Nb$_{4}$Si$_{3}$(011) surface (#63) | ML-r²SCAN | γ$_{surf}$: 2.10 J m⁻²
In$_{0.1875}$Ga$_{0.8125}$As$_{0.6875}$Sb$_{0.3125}$/Al$_{0.6875}$Ga$_{0.3125}$As$_{0.25}$Sb$_{0.75}$ heterostructure, (001) orientation, at the in-plane lattice constant of InP | ML-HSE06 + SOC (remark: this method failed a lab check) | hole barrier from the first layer into the second layer: -0.04 eV
Gd$_{2}$VO$_{2}$ (#64) | ML-r²SCAN | estimated band gap: 0.00 eV
Be3W on amorphous ZrO2 | ML-r²SCAN (remark: a learned potential made the glass) | unrelaxed work of separation: 3.41 J m⁻²
RaMnPF (P4/nmm) | ML-r²SCAN and HSE06 | ε$_{s}$: 12.7
SrAsF (#11) | ML-HSE | estimated band gap: 0.00 eV
NbMo$_{3}$(310) surface (#221) | ML-r²SCAN | WF: 3.93 eV
Ga$_{3}$S$_{4}$ (#1) | ML-r²SCAN | estimated band gap: 2.30 eV